Surrogate-model predictions

NbAs(103) [I4_1md] covered by Ni2Ge(100) [Pnma]; estimated r2SCAN+rVV10; work of separation 2.26 J m⁻²